ML-r2SCAN+rVV10 gives the (01-12) surface of Rb3CuTe2 (R-3c) a γ_surf of 0.2 J m-2.
ML-r2SCAN+rVV10 gives glassy Si0.55Al0.24Mg0.21O1.67 (remark: a learned potential made the glass) a ρ of 2.6 g/cm^3.
ML-r2SCAN+U gives Ba4Fe3Co3O13 (P-1) a ΔHf of -2.1 eV/atom.
ML-r2SCAN+rVV10 predicts that ScMg2CsSe4 (Ama2) has a K0 of 25 GPa.